# Values estimated by a neural network for real and hypothetical materials

With ML-HSE06+SOC, we obtain for the junction between Si0.3125Ge0.6875 and Si0.5Ge0.5, pseudomorphic on Si0.25Ge0.75(001) (remark: this method failed a lab check) a band offset CBM(second layer) − CBM(first layer) of -0.2 eV.
Calculations on amorphous Sb30S57Se13 with ML-r2SCAN+D3 (remark: a learned potential made the glass) yield a per-atom formation energy of -0.1 eV/atom.
Calculations on La6Bi2Sb3Se in C2/m with ML-r2SCAN+rVV10 (remark: without LO-TO splitting) yield a top zone-centre optical mode of 155 1/cm.
Calculations on Ac2 Hf1 Mg1 S6 in #14 with ML-DFT-r2SCAN yield a clamped-ion permittivity ε_∞ computed with the r2SCAN functional of 6.4.
Calculations on the (11-20) face of NaSbF6 (sodium hexafluoroantimonate) in #148 (from the bulk band edges) with ML-DFT-r2SCAN yield an ionization energy of 10.8 eV.
Calculations on spinel-type MgGa2O4 (001) with a K (110) overlayer with ML-r2SCAN+rVV10 with HSE06 band edges yield an electron Schottky barrier of 0.2 eV.
Calculations on amorphous Si0.45Mg0.39Ti0.16OxNy (N/(N+O) = 0.13) with ML-DFT-HSE06 (remark: a learned potential made the glass) yield an estimated band gap including tail states of 3.7 eV.
Calculations on PrH2 (111) [Fm-3m]/Cu2HgSiSe4 (010) [Pmn21] with ML-r2SCAN+rVV10 with HSE06 band edges (remark: this method failed a lab check; 4f levels left out) yield an electron Schottky barrier of 0.0 eV.
With ML-r2SCAN+rVV10, we obtain for amorphous Ca23S43Hf34 (remark: a learned potential made the glass) an energy of formation ΔE_f of -1.4 eV/atom.
With ML-r2SCAN+rVV10, we obtain for a NiGe (101) [Pnma]/LaSn3 (100) [Pm-3m] junction (remark: this method failed a lab check) a separation work of 2.2 J m-2.
With ML-r2SCAN+rVV10, we obtain for the (10-14) face of Cs2B12Cl12 (cesium dodecachlorododecaborate) in #148 an ionization energy of 6.6 eV.
Calculations on a MoS2 (0001) [P63/mmc]/Ba2ZnBi2 (110) [Ibam] stack with ML-r2SCAN+rVV10 with HSE06 band edges yield a band offset VBM(film) − VBM(substrate) of -1.4 eV.
With ML-r2SCAN with HSE06's shift, we obtain for amorphous Al36Si34Co30 oxynitride with 19% N (remark: a learned potential made the glass; this method failed a lab check) an estimated Tauc gap energy E_T of 4.3 eV.
With ML-DFT-r2SCAN, we obtain for Au4 P10 Sn1 in #160 (remark: without LO-TO splitting) a top zone-centre optical mode of 492 1/cm.
With ML-DFT-r2SCAN, we obtain for a dilute In solute in fcc copper an impurity solution energy relative to its pure element of 0.4 eV.
Calculations on monoclinic Mg4Zn7 (111) with ML-DFT-PBEsol yield a vacuum work function of 3.9 eV.
Calculations on Br1 Te2 Tl5 in #140 with ML-r2SCAN+rVV10 yield a hole effective mass m_p* of 0.25 m_e.
With ML-r2SCAN+rVV10, we obtain for amorphous In0.63Zn0.23Ga0.14O1.385 (remark: a learned potential made the glass) a gravimetric density of 6.4 g/cm³.
With ML-r2SCAN with HSE06 band edges, we obtain for interstitial Cu in GaVO4 in Cmcm (remark: further charges may be stable) a (1+/0) thermodynamic transition level above the valence band edge of 3.8 eV.
Calculations on Al1 Gd3 Mn1 S7 in #173 (temperature: 300) with ML-r2SCAN+rVV10 yield an isotropic average of the lattice thermal conductivity tensor at 300 K without isotopic disorder (phonon Boltzmann equation, r2SCAN meta-GGA) of 1.8 W m-1 K-1.
With ML-RPBE, we obtain for In1 Te3 Y1 (112) in #31 a RPBE adsorption energy of H of 0.6 eV.
With ML-r2SCAN+rVV10, we obtain for Fm-3m Cs2ZrCl6(111) on I41md TiP(001) (remark: this method failed a lab check) a separation work of 0.7 J m-2.
With ML-r2SCAN+rVV10, we obtain for amorphous Si0.84Hf0.16O2 (remark: a learned potential made the glass) a gravimetric density of 3.1 g/cm³.
With ML-DFT-r2SCAN, we obtain for Ti and Zr on each other's sites in C5 Ti2 Zr4 in #12 (charge: 0) a ΔE for site exchange of a nearby atom pair of 0.2 eV.